Estimates for ideal, clean interfaces

crystal; method; remark; ideal work of separation [J/m^2]
monoclinic As₂Te₃(001) covered by tetragonal MnPt(110); estimated r²SCAN+rVV10; this method failed a lab check: work of separation; 1.95
P63/mmc Zr2InN(0001) on P63/mmc Tc(10-10); estimated r²SCAN+rVV10; -; 4.92
P-3m1 BaMg2P2(0001) on Fd-3m Ge(111); estimated r²SCAN+rVV10; -; 1.12
hexagonal Tc(101̄0) covered by hexagonal Ti₅Si₃(101̄0); estimated r²SCAN+rVV10; -; 4.79
Fd-3m C(100) on I4/mcm BaTe2(112); estimated r²SCAN+rVV10; -; 1.89
tetragonal MgF₂(100) covered by cubic Cu(100); estimated r²SCAN+rVV10; this method failed a lab check: work of separation; 0.42
Ta(110)/Sr-terminated SrMoO₃(001) (cubic perovskite type) interface; estimated r²SCAN+rVV10; this method has passed no lab check, and failed one on pairs that react; 1.74
tetragonal SnO₂(110) covered by orthorhombic Cu₂CdSiSe₄(010); estimated r²SCAN+rVV10; -; 0.79
cubic CdTe(110) covered by tetragonal Zr₂Si(001); estimated r²SCAN+rVV10; this method failed a lab check: work of separation; 2.05
orthorhombic CaPtO₃(010) covered by tetragonal CaCrO₄(100); estimated r²SCAN+rVV10; -; 1.16
cubic NbFeSb(100) covered by tetragonal TiAlN₂(110) [rock salt (100)]; estimated r²SCAN+rVV10; this method failed a lab check: work of separation; 2.5
cubic MgAg(110) covered by cubic LaSe(100); estimated r²SCAN+rVV10; -; 1.06
Cd(0001)/C-terminated WC(0001) (tungsten carbide type) interface; estimated r²SCAN+rVV10; this method has passed no lab check, and failed one on pairs that react; 2.03
TaN(101̄0) [P6̄2m] covered by tetragonal La₂BiO₂(101); estimated r²SCAN+rVV10; -; 2.24
cubic AlSb(100) covered by rhombohedral Ni₃Se₂(112̄0); estimated r²SCAN+rVV10; this method failed a lab check: work of separation; 2.17
rhombohedral InBO₃(101̄1) covered by orthorhombic CrSBr(001); estimated r²SCAN+rVV10; -; 0.26
trigonal BeF₂(101̄0) covered by cubic HfB₁₂(111); estimated r²SCAN+rVV10; this method failed a lab check: work of separation; 1.23
orthorhombic ScGe(001) covered by tetragonal NbRu(110); estimated r²SCAN+rVV10; -; 3.14
cubic C(110) covered by cubic HfRu(110); estimated r²SCAN+rVV10; this method failed a lab check: work of separation; 4.9
Fd-3m LaPt2(110) on Fm-3m Co2FeAl(110); estimated r²SCAN+rVV10; -; 3.29
cubic BaSnO₃(110) covered by rhombohedral NaTmS₂(101̄4); estimated r²SCAN+rVV10; -; 0.94
Imm2 Cu2SnTe3(010) on Cmcm ZrSi2(001); estimated r²SCAN+rVV10; -; 1.1
tetragonal Pr₂O₂Te(101) covered by trigonal MgCl₂(0001); estimated r²SCAN+rVV10; -; 0.23
Pnnm PtGe2(110) on Pnnm CrB4(100); estimated r²SCAN+rVV10; -; 3.3